# ML estimates (not first-principles results)

Formula & Space group & Case & Method & Remark & Result \\
\hline
amorphous Sb24Si10Se61S5 & - & - & ML-r2SCAN+rVV10 & a learned potential made the glass & density 4.49 g/cm³ \\
amorphous 41.6Al2O3·27.7CaO·26.3SiO2·4.4B2O3 & - & - & ML-r2SCAN with HSE06's shift & a learned potential made the glass; this method failed a lab check & predicted Tauc gap 6.01 eV \\
β-Al0.5Ga1.5O3/β-Al1.25In0.5Ga0.25O3 interface grown on β-Ga2O3(−201) & - & - & an ML model of a dielectric-dependent hybrid + spin-orbit coupling & this method failed a lab check & electron barrier from the first layer into the second 0.29 eV \\
Ga(010) on top of WB(112) (α-MoB structure) & - & - & ML-r2SCAN+rVV10 & this method failed a lab check & work of separation 2.49 J/m² \\
trigonal O4Sm2 & P-3m1 & absolute temperature 300 K & ML-DFT-r2SCAN & - & isotopically pure lattice thermal conductivity 11.1 W/(m K) \\
hexagonal GaN(10-10)/BaMg2Bi2(0001) heterojunction & - & - & ML-r2SCAN+rVV10 with HSE06 band edges & - & valence offset (film less substrate) -2.20 eV \\
BeO(11-20)/HfS3(001) heterojunction, fit 2 & - & - & ML-r2SCAN+rVV10 with HSE06 band edges & - & valence offset (film less substrate) -1.67 eV \\
a-Ta0.56Si0.44O1.261N0.679 & - & - & ML-DFT-r2SCAN & a learned potential made the glass & formation energy -2.16 eV/atom \\
ZrPt4Al & I4/mmm & (001) surface & ML-RPBE & - & adsorption energy of H by RPBE -0.29 eV \\
Ia-3 In2O3(100) on R-3m KPrS2(10-14) & - & - & ML-r2SCAN+rVV10 with HSE06 band edges & 4f levels left out & valence offset (film less substrate) -1.58 eV \\
a-(SiO2)0.68(HfO2)0.32 & - & - & ML-r2SCAN+rVV10 & a learned potential made the glass & Young's modulus 74 GPa \\
SrAgHf2Mg & I4mm & - & ML-DFT-r2SCAN & - & formation energy 0.04 eV per atom \\
tetragonal In2P4SnZn (102) surface & I-42m & - & ML-DFT-r2SCAN & - & surface energy 0.78 J/m² \\
Bi2Te2S(0001) grown on TiO2(110) [P4_2/mnm] & - & - & ML-r2SCAN+rVV10 & this method failed a lab check & work of separation 0.25 J/m² \\
tetragonal CdNaNi2Sb2 (102) surface & I-42d & - & ML-DFT-r2SCAN & - & work function 3.98 eV \\
Cu2CdSiS4(010)/Ag2GeS3(100) heterojunction & - & - & ML-r2SCAN+rVV10 with HSE06 band edges & - & valence offset (film less substrate) 0.30 eV \\
Pb(111) on top of BeAl2O4(101) (olivine structure) & - & - & ML-r2SCAN+rVV10 with HSE06 band edges & - & electron barrier 4.52 eV \\
hexagonal Nb2Sc3Zr3 (0001) surface & P6_3/mcm & - & ML-DFT-r2SCAN & - & surface energy 1.67 J/m² \\
a-Si0.68Hf0.32O0.545N0.97 & - & - & ML-DFT-r2SCAN & a learned potential made the glass & static dielectric constant 11.7 \\
crystalline Ru3Tc gate on ZrO2 & - & - & ML-DFT-r2SCAN & a learned potential made the glass; this method failed a lab check & effective work function 4.41 eV \\
W5Si3 on GaP(001) & - & - & ML-DFT-r2SCAN & - & interface energy 1.46 J/m² \\
rhombohedral Cu3Mo2O9 & R-3c & - & ML-r2SCAN+rVV10 & - & shear modulus 21.6 GPa \\
Pt(111) on top of N-terminated TaN(0001) (tungsten carbide structure) & - & - & ML-r2SCAN+rVV10 & this method failed a lab check & work of separation 2.61 J/m² \\
monoclinic Bi3Zn2Zr & C2/m & - & ML-DFT-r2SCAN & - & plasma frequency 3.59 eV \\